# Machine-learning estimates for known or invented materials (not first-principles results)

* In$_{0.4375}$Ga$_{0.5625}$As$_{0.9375}$Sb$_{0.0625}$/In$_{0.375}$Al$_{0.625}$As$_{0.625}$Sb$_{0.375}$, strained to In$_{0.5}$Ga$_{0.5}$As (001): ML-HSE06 with spin–orbit coupling (remark: this method failed a lab check) valence band lineup (In$_{0.4375}$Ga$_{0.5625}$As$_{0.9375}$Sb$_{0.0625}$ measured from In$_{0.375}$Al$_{0.625}$As$_{0.625}$Sb$_{0.375}$) -0.11 eV
* TiO(SeO$_4$) (space group Pnma, #62), (001) surface, from the bulk band edges: ML-HSE06 E$_{vac}$ − E$_{VBM}$ 9.05 eV
* a-AlO$_{1.29}$N$_{0.14}$/4H-SiC: ML-r2SCAN with hybrid band edges (remark: a learned potential made the glass; this method failed a lab check) conduction band discontinuity (Al$_1$O$_{1.29}$N$_{0.14}$ relative to 4H-SiC) 0.80 eV
* amorphous Bi$_{0.66}$Mg$_{0.19}$Ta$_{0.15}$O$_{1.555}$: ML-r2SCAN+rVV10 (remark: a learned potential made the glass) dens. 7.93 g/cm³